Neural-network predictions for known or invented materials (not simulated directly).

crystalline W3ZrC4 on amorphous Al2O3 by ML-r2SCAN (remark: a learned potential made the glass; this method failed a lab check) -> EWF 3.97 eV
TiTc on top of a-ZrO2 by ML-r2SCAN (remark: a learned potential made the glass; this method failed a lab check) -> EWF 3.94 eV
Ti3Ca on amorphous ZrO2 with 4.5 O/nm² between them by ML-r2SCAN (remark: a learned potential made the glass; this method failed a lab check) -> EWF 3.51 eV
Sc3Pb on top of a-ZrO2 by ML-r2SCAN (remark: a learned potential made the glass; this method failed a lab check) -> EWF 3.57 eV
crystalline V3Ir on top of a-ZrO2 by ML-r2SCAN (remark: a learned potential made the glass; this method failed a lab check) -> EWF 3.95 eV
largely disordered Pb3Zr on amorphous HfSiO4 with 7 O/nm² between them by ML-r2SCAN (remark: a learned potential made the glass; this method failed a lab check) -> EWF 4.65 eV
largely disordered YPb on top of a-HfO2, with 2 O/nm² at the interface by ML-r2SCAN (remark: a learned potential made the glass; this method failed a lab check) -> EWF 3.46 eV
crystalline ScTaC2 on top of a-ZrO2 by ML-r2SCAN (remark: a learned potential made the glass; this method failed a lab check) -> EWF 4.36 eV